ML-r2SCAN+rVV10 gives P4/mmm CuAu(001) on P-42m AgIn5Se8(001) (remark: this method failed a lab check) a W_sep of 1.46 J/m^2.
ML-r2SCAN, quasi-harmonic to first order predicts that tetragonal Ag3Ge in No. 139 has a direction-averaged linear expansion coefficient α_L(300 K) computed with the r2SCAN functional of 25.0 10⁻⁶/K.
ML-r2SCAN gives Ba2EuPd9 in R-3m an estimated E_gap of 0.00 eV.
ML-HSE06 predicts that Mg substituting for Na (MgNa) in monoclinic Na6Ho4AlInSe12 in No. 12 (remark: further charges may be stable; 4f levels left out) has a (0/+1) charge transition level above the VBM of 2.08 eV.
ML-HSE06 gives monoclinic Sc3BSb2P2 in No. 4 an estimated E_gap of 0.00 eV.
ML-r2SCAN+rVV10 predicts that Sr6Te3SeS2 in C2/m (at 300 K) has an isotopically pure lattice thermal conductivity of 4.6 W m-1 K-1.
ML-r2SCAN+rVV10 predicts that Pm-3m LuPd(110) on Cmmm Ta5B6(010) (remark: this method failed a lab check) has a W_sep of 3.61 J/m^2.
ML-r2SCAN predicts that orthorhombic Y3MgN in No. 74 has a plasma energy of 1.70 eV.
ML-r2SCAN+U predicts that monoclinic Ti2O2F3 in No. 9 has an electron band mass of 2.40 m₀.
ML-r2SCAN gives YMnC2 in Cmcm an estimated E_gap of 0.00 eV.
ML-RPBE gives the (131) face of orthorhombic YNiSn3 in No. 65 a RPBE E_ad(CH3) of 0.77 eV.
ML-r2SCAN gives rhombohedral RbLa4Tl3S8 in No. 166 (temperature: 300) a κ_L (avg., isotopically pure, 300 K, r2SCAN-BTE) of 0.92 W m-1 K-1.